NiSn2O5 (Pmn21) by ML-r²SCAN+U shifted to the HSE06 gap -> n_∞ 1.98
monoclinic Ca3Cr2Sn3GeO14 (C2/m) by ML-r²SCAN+U shifted to the HSE06 gap -> n_∞ 1.90
rhombohedral RbYTl2Cl6 (R3) by ML-r²SCAN+rVV10 shifted to the HSE06 gap -> n_∞ 1.79
trigonal LiCuAgF4 (P3m1) by ML-r²SCAN shifted to the HSE06 gap -> n_∞ 1.63
Na3La4Ga3Te3S8 (P-1) by ML-r²SCAN+rVV10 shifted to the HSE06 gap -> n_∞ 2.51
trigonal Cs3W2N5 (P-3m1) by ML-r²SCAN shifted to the HSE06 gap -> n_∞ 2.18
monoclinic C6H4InS4O2 (P21/c) by ML-r²SCAN+rVV10 shifted to the HSE06 gap -> n_∞ 2.02
rhombohedral CaGa2SnO6 (R-3) by ML-r²SCAN shifted to the HSE06 gap -> n_∞ 1.81
tetragonal nickel tantalate (NiTa2O6) (P42/mnm) by ML-r²SCAN shifted to the HSE06 gap -> n_∞ 2.18
Ba3Sr7Ge7Te7O50 (R-3) by ML-r²SCAN shifted to the HSE06 gap -> n_∞ 1.80
cubic Cs2NaYH6 (Fm-3m) by ML-r²SCAN shifted to the HSE06 gap -> n_∞ 1.80
monoclinic La2BaBr8 (C2/m) by ML-r²SCAN+rVV10 shifted to the HSE06 gap -> n_∞ 1.96
orthorhombic Ba2OS (Pmn21) by ML-r²SCAN+rVV10 shifted to the HSE06 gap -> n_∞ 2.05
trigonal AcNiPuO6 (P312) by ML-r²SCAN+U shifted to the HSE06 gap -> n_∞ 2.23
tetragonal aluminum telluride (Al2Te3) (I41md) by ML-r²SCAN+rVV10 shifted to the HSE06 gap -> n_∞ 2.51
rhombohedral KGdS2 (R-3m) by ML-r²SCAN+rVV10 shifted to the HSE06 gap -> n_∞ 2.18
rhombohedral K3Na3MnBr8 (R-3m) by ML-r²SCAN+U+rVV10 shifted to the HSE06 gap -> n_∞ 1.67
tetragonal (CH4)2V3O8 (P4bm) by ML-r²SCAN+U+rVV10 shifted to the HSE06 gap -> n_∞ 1.87
monoclinic Ba6AlAs2P (P21/c) by ML-r²SCAN+rVV10 shifted to the HSE06 gap -> n_∞ 3.23
cubic rubidium hexabromopalladate (Rb2PdBr6) (Fm-3m) by ML-r²SCAN+rVV10 shifted to the HSE06 gap -> n_∞ 2.30
AlAsS4 (I222) by ML-r²SCAN+rVV10 shifted to the HSE06 gap -> n_∞ 2.17
orthorhombic K2CdBr2Cl2 (Ama2) by ML-r²SCAN+rVV10 shifted to the HSE06 gap -> n_∞ 1.70
tetragonal Mg2SiSe4 (I-42m) by ML-r²SCAN+rVV10 shifted to the HSE06 gap -> n_∞ 2.19
C10H8Br4O2 (P-1) by ML-r²SCAN+rVV10 shifted to the HSE06 gap -> n_∞ 1.82